# Properties predicted by machine learning for possibly hypothetical materials (not calculations)

ML-r²SCAN run on LiIO3 (lithium iodate) (space group I4cm), temperature: 300 finished: mean lattice thermal conductivity with one isotope of each element at 300 K by the Boltzmann equation in r2SCAN = 1.9 W/(m K)
ML-r2SCAN+U run on BaSr3Fe2Ta2O12 (space group P4/mmm), neutral V_O, in the oxygen-rich limit finished: defect formation energy = 4.6 eV
ML-r²SCAN run on CoN (cobalt mononitride) (space group P4_2/mnm), (1 0 0) surface finished: surface energy = 1.3 J/m2
ML-r²SCAN run on amorphous Si45Ni43Al12 oxide (remark: a learned potential made the glass) finished: static dielectric constant = 6.7
ML-r²SCAN run on a-Si0.5Y0.22Sc0.19Mg0.09O1.705 (remark: a learned potential made the glass) finished: predicted gap with tail states = 4.5 eV
ML-r²SCAN run on TiSi2GeSb3S2 (space group I-4m2) finished: plasma frequency = 2.8 eV
ML-r2SCAN and r2SCAN+rVV10 run on Rb2S (rubidium sulphide) (space group Fm-3m) finished: static permittivity = 5.6
ML-r2SCAN with HSE06 band edges run on Hf5Si3 on GaN(10-10) (remark: this method failed a lab check) finished: electron barrier = 0.7 eV
ML-r²SCAN run on a-Si0.81Lu0.19O1.905 (remark: a learned potential made the glass) finished: static dielectric constant = 5.4
ML-r2SCAN+U run on CrNbF6 (space group I4/mmm), Cr and Nb on each other's sites, charge: 0 finished: energy to exchange two nearby atoms = 1.3 eV
ML-RPBE run on NiPtZn2 (space group Pmc21), (110) surface finished: adsorption energy of H by RPBE = -0.3 eV
ML-HSE run on a-Ga0.13Ge0.09Si0.3Se0.48 (remark: a learned potential made the glass) finished: predicted gap without tail states = 2.2 eV
ML-r2SCAN+rVV10 run on BP(110)/tetragonal ZrO2(001) interface (remark: this method failed a lab check) finished: work of separation = 1.5 J/m²
ML-r2SCAN+U run on CaNiGe2O6 (space group P2_1/c) finished: hole mass = 9 m_e
ML-r²SCAN run on Zr8CuH3 (space group P4/mmm) finished: shear modulus = 41 GPa
ML-r²SCAN run on Zr7SiO16 (space group Immm) finished: energy of formation = -3.6 eV/atom
ML-DD-RSH-CAM with spin-orbit coupling run on Na2BeS2 (space group Ibam) finished: predicted band gap = 5.7 eV
ML-r2SCAN+U run on SrAcCrGeO6 (space group P-1) finished: energy of formation = -2.9 eV/atom
ML-r2SCAN+rVV10 run on Sn4H10CuN12 (space group P2_1/c) finished: hole mass = 9 m_e
ML-r2SCAN+U and HSE06 run on Cr2(PO4)Br (space group P21/c) finished: static permittivity = 9
ML-r²SCAN run on MgIn2S4 (magnesium indium sulfide) (space group I-4), (1 0 0) surface finished: surface energy = 0.6 J/m2
ML-r²SCAN run on CuO2 (space group Pa-3) finished: predicted band gap = 0.0 eV
ML-r2SCAN+rVV10 with HSE06 band edges run on monolayer WSSe (Se side down)/Cu(100) (remark: this method failed a lab check) finished: electron barrier = 0.9 eV
ML-r²SCAN run on Sr3Al8Cu8SiWAu2 (space group P4/nmm) finished: energy of formation = -0.3 eV/atom